compound & theory & Ev(film) - Ev(substrate) [eV] \\
\hline
MgBe2N2(0001) on top of Cu2ZnSnS4(001) & ML-r2SCAN+rVV10 with HSE06 band edges & -0.75 \\